Machine-learning estimates, not calculations

## Nb2AlC(0001) (P6_3/mmc)/ThN(100) (Fm-3m) junction
surrogate r²SCAN+rVV10 results
work of separation: 2.79 J/m²

## Cr(111) (Im-3m)/Ca2AsI(0001) (R-3m) junction
surrogate r²SCAN+rVV10 results
remark: this method failed a lab check: work of separation
work of separation: 0.46 J/m²